Rough figures, taken from calculations and perturbed at random

Q: What does approximate HSE06 give for a missing aluminum atom beside a boron atom occupying an aluminum site in w-AlN (remark: B_Al–v_Al can rearrange into a lower defect; v_Al can rearrange into a lower defect)?
A: The fixed-charge binding energy for B_Al(0) + v_Al(+1) → B_Al–v_Al(+1) is 1.12 eV.

Q: What does approximate HSE06 give for Ta at a site normally held by Hf in the first coordination shell of interstitial H in monoclinic HfO2 (P21/c)?
A: The binding energy when E_F lies at mid-gap is -0.53 eV.

Task: estimate the approximate HSE06 result for a single Y atom replacing Al adjacent to the O monovacancy in α-Al2O3 (remark: a lower state of Y_Al–v_O(+3) may be missing).
Answer: binding energy (positive if they attract) (Y_Al(+1) + v_O(+2) → Y_Al–v_O(+3)) 0.57 eV

Task: estimate the approximate HSE06 result for Ge on interstitial sites carrying total charge +2 in wurtzite GaN.
Answer: long-range migration barrier (within the (0 0 1) plane) 0.57 eV

Task: estimate the approximate HSE06 result for a nearest-neighbor pair of a vacancy on the oxygen site and substitutional titanium on the gallium sublattice in β-Ga2O3.
Answer: +1/0 level relative to the VBM 3.16 eV

Task: estimate the approximate HSE06 result for the O_i-O_i pair in 4H-SiC.
Answer: energy released by the reaction O_i(0) + O_i(0) → O_i–O_i(0) 1.23 eV

Task: estimate the approximate HSE06 result for Hf on Y's site next to Zr on Y's site in bixbyite Y2O3.
Answer: binding energy (positive if they attract) (Hf_Y(0) + Zr_Y(0) → Hf_Y–Zr_Y(0)) 0.2 eV

Q: What does approximate HSE06 give for N on the S sublattice immediately neighbouring one N atom in place of a host S atom in bulk 2H-WS2 (remark: N_S–N_S(-1) has its parts in two layers)?
A: The transition level above valence band (0/-1) is 0.68 eV.

Q: What does approximate HSE06 give for Zn occupying one In site paired with Si occupying one In site at nearest-neighbour distance in zinc-blende InP (F-43m)?
A: The binding energy, neutral complex from neutral partners is 1.95 eV.

Task: estimate the approximate HSE06 result for the nearest-neighbour configuration of one Ta atom in place of a host Zr atom and C on the O sublattice in monoclinic ZrO2 (remark: the host may rearrange around C_O(+4)).
Answer: energy gain upon C_O(+4) + Ta_Zr(+1) → C_O–Ta_Zr(+5) -0.57 eV

Task: estimate the approximate HSE06 result for S substituting for Si paired with Ga at a site normally held by Si at nearest-neighbour distance in silicon.
Answer: binding energy (positive if they attract) (Ga_Si(-1) + S_Si(+1) → Ga_Si–S_Si(0)) 1.42 eV

Task: estimate the approximate r2SCAN result for Cl in interstitial configuration with charge -1 in LiTaO3 (rhombohedral) (remark: In r2SCAN another form that isn't compact lies up to 0.3 eV below the one that the barrier counts from).
Answer: kinetic barrier to long-range diffusion (in all three dimensions) 0.5 eV

Task: estimate the approximate HSE06 result for the Se vacancy directly beside the Se vacancy in bulk 2H-WSe2.
Answer: binding energy (positive if they attract) (Fermi level at the conduction band's bottom) 0.03 eV

Task: estimate the approximate HSE06 result for Sb at a site normally held by Ge next to a single Sn atom replacing Ge in diamond-cubic Ge (Fd-3m).
Answer: binding energy of the complex formed via Sb_Ge(+1) + Sn_Ge(0) → Sb_Ge–Sn_Ge(+1) -0.48 eV

Task: estimate the approximate HSE06 result for Ga migration by the vacancy mechanism in MgO (Fm-3m) (rock-salt, on Mg's site, paired with a vacancy of Mg, charge -1).
Answer: rate-limiting migration barrier (in all three dimensions) 1.38 eV

Q: What does approximate HSE06 give for the B_Si-F_O pair in α-quartz SiO2 (remark: B_Si–F_O(-2) has rearranged away from the named sites)?
A: The 0/-2 charge-state transition energy above the VBM is 7.88 eV.